{"formula": "melt-quenched amorphous tellurium tantalum oxynitride (Te0.63Ta0.37O1.093N0.728)", "xc": "ML-r²SCAN", "remark": "a learned potential made the glass", "predicted band gap including tail states [eV]": 1.94}
{"formula": "orthorhombic SmCoGe2 (131)", "sg": "Cmcm", "xc": "an ML model of the study of adsorption in HSE06 (starting from r2SCAN's structures)", "E_ads(O) from HSE06 [eV]": -0.68}
{"formula": "β-In0.25Ga1.75O3/β-Al1.25Ga0.75O3 on β-In0.25Ga1.75O3(010)", "xc": "an ML model of a dielectric-dependent hybrid with spin–orbit coupling", "remark": "this method failed a lab check", "conduction-band edge of β-Al1.25Ga0.75O3 above that of β-In0.25Ga1.75O3 [eV]": 1.40}
{"formula": "PbGeS4", "sg": "P21/c", "xc": "ML-r2SCAN+rVV10", "hole effective mass m_p* [mₑ]": 1.15}
{"formula": "hexagonal In", "sg": "P6_3/mmc", "case": "Cu in dilute solid solution", "xc": "ML-r²SCAN", "enthalpy of solution from the pure element [eV]": 0.75}
{"formula": "orthorhombic Cd2ZnS3", "sg": "Imm2", "case": "In_Zn", "xc": "an ML model of the study of a defect (r2SCAN, against HSE06's band edges, with one trapped carrier's self-interaction removed)", "remark": "further charges may be stable", "defect formation energy (DFE) with E_F at the center of the band gap, under defect-favoring growth conditions [eV]": -0.52}
{"formula": "triclinic Ca9H15NO4", "sg": "P-1", "xc": "ML-r2SCAN+rVV10", "hole effective mass m_p* [mₑ]": 4.9}
{"formula": "monoclinic Sm5Ge3S7", "sg": "C2/m", "xc": "ML-r2SCAN+rVV10", "Drude plasma energy ħΩ_p [eV]": 2.55}